Output of a DFT surrogate for possibly hypothetical materials (not first-principles results):

Calculations on PtIn2 on In2AsP(001) with ML-r2SCAN with HSE06 band edges (remark: this method failed a lab check) yield a ΦBn of 0.05 eV.

With ML-r2SCAN with HSE06 band edges, we obtain for ErPt3 on ZnO(000-1) (remark: this method failed a lab check; 4f levels left out) a ΦBn of 0.07 eV.

Calculations on the ScNiSi/GaAs(110) interface with ML-r2SCAN with HSE06 band edges (remark: this method failed a lab check) yield a ΦBn of 0.46 eV.

With ML-r2SCAN with HSE06 band edges, we obtain for the La3Sn7/GaSb(001) interface (remark: this method failed a lab check) a ΦBn of 0.11 eV.

Calculations on the Mg/AlN(10-10) interface with ML-r2SCAN with HSE06 band edges (remark: this method failed a lab check) yield a ΦBn of 2.69 eV.

Calculations on the Ni2In3/Si(110) interface, with interfacial Er with ML-r2SCAN with HSE06 band edges (remark: this method failed a lab check; 4f levels left out) yield a ΦBn of 0.41 eV.

With ML-r2SCAN with HSE06 band edges, we obtain for the V2B3/InGaP2(001) interface (remark: this method failed a lab check) a ΦBn of 0.81 eV.

Calculations on the HfGe2/diamond(110) interface with ML-r2SCAN with HSE06 band edges (remark: this method failed a lab check) yield a ΦBn of 4.25 eV.

Calculations on PtAl2 on BP(001) with ML-r2SCAN with HSE06 band edges (remark: this method failed a lab check) yield a ΦBn of 1.28 eV.

Calculations on the ScPd3/AlN(10-10) interface with ML-r2SCAN with HSE06 band edges (remark: this method failed a lab check) yield a ΦBn of 2.67 eV.

With ML-r2SCAN with HSE06 band edges, we obtain for the Ti3SiC2/SiGe(001) interface (remark: this method failed a lab check) a ΦBn of 0.60 eV.

Calculations on the Pd2Ge/diamond(001) interface with ML-r2SCAN with HSE06 band edges (remark: this method failed a lab check) yield a ΦBn of 4.47 eV.

Calculations on LaPt5 on InP(001) with ML-r2SCAN with HSE06 band edges (remark: this method failed a lab check) yield a ΦBn of 0.34 eV.

Calculations on the Mg3La/Si(110) interface, with interfacial In with ML-r2SCAN with HSE06 band edges (remark: this method failed a lab check) yield a ΦBn of 0.47 eV.

With ML-r2SCAN with HSE06 band edges, we obtain for the RuZn3/AlGaN2(0001) interface (remark: this method failed a lab check) a ΦBn of 1.87 eV.

Calculations on the CrB/GaAs(001) interface with ML-r2SCAN with HSE06 band edges (remark: this method failed a lab check) yield a ΦBn of 0.63 eV.

Calculations on LaGa2 on GaN(000-1) with ML-r2SCAN with HSE06 band edges (remark: this method failed a lab check) yield a ΦBn of 1.02 eV.

Calculations on the α-FeSi2/3C-SiC(110) interface with ML-r2SCAN with HSE06 band edges (remark: this method failed a lab check) yield a ΦBn of 0.46 eV.

With ML-r2SCAN with HSE06 band edges, we obtain for the VSn2/InAlAs2(001) interface (remark: this method failed a lab check) a ΦBn of 0.66 eV.

Calculations on the Hf2Au/InGaAs2(110) interface with ML-r2SCAN with HSE06 band edges (remark: this method failed a lab check) yield a ΦBn of -0.20 eV.

With ML-r2SCAN with HSE06 band edges, we obtain for the Lu5Si3/β-Ga2O3(010) interface (remark: this method failed a lab check) a ΦBn of 0.04 eV.

With ML-r2SCAN with HSE06 band edges, we obtain for the Zr3Ga2/Ge(001) interface (remark: this method failed a lab check) a ΦBn of 0.45 eV.

With ML-r2SCAN with HSE06 band edges, we obtain for the RhIn/Ge(111) interface (remark: this method failed a lab check) a ΦBn of 0.67 eV.

Calculations on the MgGa2/ZnO(000-1) interface with ML-r2SCAN with HSE06 band edges (remark: this method failed a lab check) yield a ΦBn of -0.15 eV.

Calculations on MgIn on ZnTe(110) with ML-r2SCAN with HSE06 band edges (remark: this method failed a lab check) yield a ΦBn of 0.94 eV.

With ML-r2SCAN with HSE06 band edges, we obtain for the YIn/diamond(111) interface (remark: this method failed a lab check) a ΦBn of 4.15 eV.

With ML-r2SCAN with HSE06 band edges, we obtain for the HfRh/AlN(10-10) interface (remark: this method failed a lab check) a ΦBn of 2.60 eV.

With ML-r2SCAN with HSE06 band edges, we obtain for the Ni2In3/BeTe(110) interface (remark: this method failed a lab check) a ΦBn of 1.78 eV.

Calculations on the Ti3Au/SiGe(110) interface with ML-r2SCAN with HSE06 band edges (remark: this method failed a lab check) yield a ΦBn of 0.55 eV.

With ML-r2SCAN with HSE06 band edges, we obtain for the Pd/AlGaN2(000-1) interface (remark: this method failed a lab check) a ΦBn of 2.43 eV.

Calculations on the LaH2/AlN(10-10) interface with ML-r2SCAN with HSE06 band edges (remark: this method failed a lab check) yield a ΦBn of 2.31 eV.

With ML-r2SCAN with HSE06 band edges, we obtain for Rh2P on β-Ga2O3(001) (remark: this method failed a lab check) a ΦBn of 1.00 eV.